Estimated by a model fitted to DFT

[ML-predicted r2SCAN+rVV10] film of cubic VTc(110) on cubic cesium(100): work of separation (WoS) = 1.1 J m⁻²
[ML-predicted r2SCAN+rVV10] film of tetragonal CuPN2(110) on trigonal Mg3Nb6O11(10-10): work of separation (WoS) = 2.83 J m⁻²